Surrogate-model predictions (not calculations).

ML MoSi2N4/NbN(100) was studied in ML-r²SCAN+rVV10 with HSE06 band edges (remark: this method failed a lab check), where its Φ_Bn equals -0.15 eV.